Estimates, from a fitted model

Columns: ML-estimated forbidden gap [eV]; ML-estimated volume per atom [Å³]; ML-estimated linear thermal expansion coefficient [10⁻⁶ K⁻¹]
V1.4As0.6O5 | 2.4, 12.38, 12
Rb1.9K0.1In3AgSe6 | 1.7, 31.0, 19
KPrSiS4 | 3.5, 25.3, 18
ErAg0.25Na0.75Se2 | 2.2, 24.9, 15
Si0.95C0.05O2 | 8.5, 12.88, 12
Al0.64In0.13Ga0.23N0.96C0.04 | 4.0, 11.24, 4.3
Ba3Ho2(AsSe4)4 | 1.6, 28.3, 15
Nb2In0.4Bi3.6O11 | 3.1, 14.04, 7.6